Machine-learning estimates, not calculations

surrogate HSE06 predicts that a V_Hf vacancy beside Y on the Hf site in monoclinic HfO2 (P21/c) has a binding energy (positive if they attract) (Y_Hf(-1) + v_Hf(+1) → Y_Hf–v_Hf(0)) of 0.67 eV.